Surrogate-model predictions

With ML-estimated HSE, we obtain for the Se–C complex (Se_O–C_O) in hafnon (HfSiO4) (remark: shallow levels aren't counted) a charge-state transition level (2+/4+) referenced to the VBM of 2.25 eV.

With ML-predicted HSE, we obtain for the Cu–C complex (Cu_Ga–C_N) in wurtzite GaN (remark: shallow levels aren't counted) a charge-state transition level (2-/-) referenced to the VBM of 1.77 eV.

Calculations on W on Al's site next to a vacancy of N in wurtzite AlN (P63mc) with ML-predicted HSE (remark: shallow levels aren't counted) yield a charge-state transition level (-/0) referenced to the VBM of 4.12 eV.

With ML-predicted HSE, we obtain for Lu on Al's site next to interstitial H in rhombohedral LaAlO3 (R-3c) (remark: shallow levels aren't counted) a charge-state transition level (-/+) referenced to the VBM of 4.16 eV.

Calculations on the Cu–N complex (Cu_i–N_O) in rock-salt MgO with estimated HSE (remark: shallow levels aren't counted) yield a charge-state transition level (+/2+) referenced to the VBM of 1.15 eV.

With surrogate HSE, we obtain for the Ca–Ag complex (Ca_Zr–Ag_Zr) in monoclinic ZrO2 (remark: shallow levels aren't counted) a charge-state transition level (-/0) referenced to the VBM of 0.86 eV.

With surrogate HSE, we obtain for B on Hf's site next to Si on O's site in HfZrO4 (Pc) (an ordered alloy) (remark: shallow levels aren't counted) a charge-state transition level (3-/-) referenced to the VBM of 3.83 eV.

With ML-estimated HSE, we obtain for the Zn–B complex (Zn_Ga–B_Ga) in beta-Ga2O3 (remark: shallow levels aren't counted) a charge-state transition level (-/0) referenced to the VBM of 1.25 eV.

Calculations on Ta on Hf's site next to Ti on Hf's site in monoclinic HfO2 (P21/c) with estimated HSE (remark: shallow levels aren't counted) yield a charge-state transition level (-/0) referenced to the VBM of 4.78 eV.

With estimated HSE, we obtain for the O–Y complex (O_i–Y_Si) in α-quartz SiO2 (P3_221, trigonal) (remark: shallow levels aren't counted) a charge-state transition level (0/+) referenced to the VBM of 1.38 eV.

Calculations on the O–Zn complex (O_i–Zn_Al) in α-Al2O3 with ML-HSE (remark: shallow levels aren't counted) yield a charge-state transition level (0/+) referenced to the VBM of 0.84 eV.

Calculations on the Si–Na complex (Si_O–Na_Ti) in anatase TiO2 with ML-estimated HSE (remark: shallow levels aren't counted) yield a charge-state transition level (+/3+) referenced to the VBM of 2.74 eV.

With ML-estimated HSE, we obtain for the As–Al complex (As_O–Al_Zn) in ZnGaInO4 (P2/m, monoclinic) (alloy with ordered site occupancy) (remark: shallow levels aren't counted) a charge-state transition level (2+/4+) referenced to the VBM of 0.77 eV.

With ML-predicted HSE, we obtain for Sc on La's site next to interstitial K in hexagonal La2O3 (P-3m1) (remark: shallow levels aren't counted) a charge-state transition level (-/0) referenced to the VBM of 5.21 eV.

With surrogate HSE, we obtain for the Sc–C complex (Sc_Zn–C_Te) in zinc-blende ZnTe (remark: shallow levels aren't counted) a charge-state transition level (-/+) referenced to the VBM of 0.05 eV.

Calculations on the W–Se complex (W_Ga–Se_As) in zinc-blende GaAs with estimated HSE (remark: shallow levels aren't counted) yield a charge-state transition level (0/+) referenced to the VBM of 0.88 eV.

Calculations on the Pd–Pd complex (Pd_Si–Pd_Si) in Si-I with ML-HSE (remark: shallow levels aren't counted) yield a charge-state transition level (+/2+) referenced to the VBM of 0.05 eV.

Calculations on the Mo–Ca complex (Mo_In–Ca_In) in cubic In2O3 with ML-predicted HSE (remark: shallow levels aren't counted) yield a charge-state transition level (+/2+) referenced to the VBM of 2.02 eV.

Calculations on the Cl–F complex (Cl_i–F_O) in cubic Sc2O3 with estimated HSE (remark: shallow levels aren't counted) yield a charge-state transition level (2-/0) referenced to the VBM of 5.4 eV.

With ML-estimated HSE, we obtain for the O–Mg complex (O_C–Mg_C) in 4H-SiC (remark: shallow levels aren't counted) a charge-state transition level (2+/3+) referenced to the VBM of 0.02 eV.

With estimated HSE, we obtain for the F–Be complex (F_i–Be_i) in cubic CaF2 (remark: shallow levels aren't counted) a charge-state transition level (+/2+) referenced to the VBM of 0.51 eV.

Calculations on the Sn–Re complex (Sn_W–Re_W) in 2H-WSe2 (P6_3/mmc, hexagonal) with estimated HSE (remark: shallow levels aren't counted) yield a charge-state transition level (-/0) referenced to the VBM of 0.31 eV.

Calculations on the N–As complex (N_O–As_O) in zincite (ZnO) with estimated HSE (remark: shallow levels aren't counted) yield a charge-state transition level (2-/-) referenced to the VBM of 2.35 eV.

With ML-HSE, we obtain for B on Ga's site next to P on Ga's site in zinc-blende GaSb (F-43m) (remark: shallow levels aren't counted) a charge-state transition level (0/2+) referenced to the VBM of 0.38 eV.